Machine-learning estimates for known or invented materials (not simulated directly)

BaPdZn [P21/c] by ML-hybrid DFT (HSE06) => estimated energy gap 0.00 eV